# Learned estimates of DFT results for known or invented materials (not simulated directly)

ML-r2SCAN meta-GGA predicts that an amorphous SiO2–HfO2 dielectric stack incorporating a layer of Pr–C–O with cation fractions of 75% Pr and 25% C (remark: a learned potential made the glass; this method failed a lab check; the HfO2 is largely crystalline) has a threshold voltage shift ΔVth of -0.564 V. ML-r2SCAN meta-GGA predicts that amorphous SiO2/HfO2 with a dipole layer of Y oxide (3.6×10¹⁴ cations/cm²) (remark: a learned potential made the glass; this method failed a lab check; the HfO2 is largely crystalline) has a threshold voltage shift ΔVth of -0.389 V.